Calculated results with some random noise added

Task: estimate the approximate HSE06 result for the S-on-O substitution next to the W_Hf substitutional defect in monoclinic HfO2 [P21/c] (remark: a level of S_O–W_Hf may be missing).
Answer: transition level above valence band (+1/0) 3.33 eV